Approximate values from a learned model.

[ML-r2SCAN meta-GGA] CuRh₄Ti₅ [P4/mmm, No. 123]: N(E_F) = 0.95 per eV per atom
[ML-r2SCAN meta-GGA] Pt₆PdY₂ [C2/m, No. 12]: N(E_F) = 0.580 per eV per atom
[ML-r2SCAN meta-GGA] MgNiAl3 [Pm]: N(E_F) = 0.302 per eV per atom
[ML-r2SCAN meta-GGA] Ga15ReRh21W2Au3 [Cmmm]: N(E_F) = 0.336 per eV per atom
[ML-r2SCAN+rVV10] Y₃₀Si₄P₆Pd₅ [P2₁2₁2₁, No. 19]: N(E_F) = 0.672 per eV per atom
[ML-r2SCAN meta-GGA] ZnCu₃Sr₃ [Imm2, No. 44]: N(E_F) = 0.542 per eV per atom
[ML-r2SCAN+rVV10] AuZnN [Cm, No. 8]: N(E_F) = 0.157 per eV per atom
[ML-r2SCAN meta-GGA] SnCdSbAs [Cc, No. 9]: N(E_F) = 0.0070 per eV per atom
[ML-r2SCAN meta-GGA] Ag₂IrY₃F₃ [P-62m, No. 189]: N(E_F) = 0.290 per eV per atom
[ML-r2SCAN meta-GGA] Y4Al2VMoRu2 [P4mm]: N(E_F) = 0.589 per eV per atom
[ML-r2SCAN meta-GGA] InPd₆Co [C2/m, No. 12]: N(E_F) = 0.601 per eV per atom
[ML-r2SCAN meta-GGA] Ga₂CuTeS₃ [P1, No. 1]: N(E_F) = 0.487 per eV per atom
[ML-r2SCAN meta-GGA] CaRhPdMg [F-43m]: N(E_F) = 0.363 per eV per atom
[ML-r2SCAN meta-GGA] Sn₂FeZn₁₄V₇ [P-6m2, No. 187]: N(E_F) = 0.418 per eV per atom
[ML-r2SCAN meta-GGA] NdCu3P2 [C2/m]: N(E_F) = 0.132 per eV per atom
[ML-r2SCAN meta-GGA] CoCr₂Tl₃Hf₃ [Cmcm, No. 63]: N(E_F) = 0.514 per eV per atom